Properties predicted by machine learning

[ML-r²SCAN+rVV10] Pm-3m NiAl(110) on Pm-3m TaIr3(100), fit 2 (remark: this method failed a lab check): work of separation = 4.79 J/m²